Within ML-DD-RSH-CAM, F on S's site in SrCu2GeS4 in P3221 (remark: further charges may be stable) is found to have a (0/-) acceptor level above the valence band of 1.7 eV. Within ML-r2SCAN with HSE06 band edges, a Eu atom occupying a La lattice site in Ba1 La1 O6 Sb1 in P-31c (remark: further charges may be stable) is found to have a (0/-) acceptor level above the valence band of 3.0 eV. Within ML-HSE06, a Fe atom occupying a C lattice site in C5H5BrCuIN2 in P21/c (remark: further charges may be stable) is found to have a (0/-) acceptor level above the valence band of 1.1 eV. Within ML-r2SCAN with HSE06 band edges, N on S's site in In2S3 in P61 (remark: further charges may be stable) is found to have a (0/-) acceptor level above the valence band of 0.8 eV. A Ba atom occupying a K lattice site in F4 K2 Sr1 in I4/mmm was studied in ML-r2SCAN with HSE06 band edges (remark: further charges may be stable), where its (0/-) acceptor level above the valence band equals 7.9 eV. Within ML-HSE06, a P atom occupying a S lattice site in beryllium sulphide (BeS) in P3m1 (remark: further charges may be stable) is found to have a (0/-) acceptor level above the valence band of 1.4 eV. A Ni atom occupying a Sb lattice site in Li1 Mg1 Na2 Sb3 Zn2 in P4mm was studied in ML-HSE06 (remark: further charges may be stable), where its (0/-) acceptor level above the valence band equals 0.1 eV. Within ML-DD-RSH-CAM, a Li atom occupying a Mg lattice site in Ba2 F10 Mg3 in C2/m (remark: further charges may be stable) is found to have a (0/-) acceptor level above the valence band of 3.6 eV.